Task: estimate the ML-HSE06+SOC result for CdTe/Hg0.125Zn0.375Cd0.5Te on CdTe(001) (remark: this method failed a lab check).
Answer: valence-band edge of CdTe above that of Hg0.125Zn0.375Cd0.5Te -0.15 eV

Task: estimate the ML-r2SCAN meta-GGA result for a (110) slab of SrSiAs2 [#122].
Answer: VBM depth below vacuum 4.11 eV